Neither calculated nor measured, every value below is a machine-learned model's estimate of what the named method would find. Some random noise has been added.

Our estimated r²SCAN estimate of the segregation energy (negative when the best interface site is more stable than a site inside the semiconductor) for the V₃Si (A15)/Si(110) heterointerface hosting a single Nb interstitial (remark: an idealized interface) is about -2.0 eV.
The estimated r²SCAN value of the segregation energy (minimum dopant energy over interface sites minus its energy within the semiconductor) for the amorphous AlO₁.₂₉N₀.₁₄/Si(001) heterointerface hosting substitutional Bi (remark: an idealized interface; a learned potential made the glass) is about -0.3 eV.
[estimated r²SCAN] The segregation energy (best interface site versus semiconductor bulk, negative values favour pile-up) for interstitial Na at an interface site in the YGa₂/Si(001) stack (remark: an idealized interface) is about -1.46 eV.
The entry for interstitial Co located at the Si(001)/amorphous Ga₀.₉Al₀.₁O₁.₅ boundary (remark: an idealized interface; a learned potential made the glass) records the estimated r²SCAN dopant segregation energy (best interface site relative to the semiconductor interior, negative if the interface is preferred) as -0.4 eV.
Applied to the F_i defect where NbN (rock salt) meets Si(001) (remark: an idealized interface), estimated r²SCAN gives the interfacial segregation energy (energy at the preferred interface site, taking the semiconductor interior as zero) as -1.54 eV.
For HfMo₂ on Si(001) with interstitial Cl at the interface (remark: an idealized interface), the bulk-to-interface transfer energy (dopant energy at the best interface site minus that in the semiconductor) at the estimated r²SCAN level of theory is about -4.3 eV.
For an extra Ag atom between lattice sites at the buried interface of ZrCu₅-covered Si(111) (remark: an idealized interface), the estimated r²SCAN energy of segregation (dopant at the optimal interface site minus dopant in the semiconductor) is about -1.9 eV.
For the Ru interstitial at the interface of TaAl₃ on Si(001) (remark: an idealized interface), the estimated r²SCAN dopant segregation energy is about -2.2 eV.
We report the estimated r²SCAN dopant segregation energy (positive if the dopant prefers the semiconductor interior to every interface site) for Ge substituting for Si at the interface that Si(110) forms with Pt₂Si (remark: an idealized interface) as about 0.0 eV.
Based on estimated r²SCAN, the segregation energy (best interface site versus semiconductor bulk, negative values favour pile-up) for the Co_i defect at the buried interface of amorphous In₀.₈Nb₀.₂O₁.₇-covered Si(001) (remark: an idealized interface; a learned potential made the glass) is estimated at -1.0 eV.
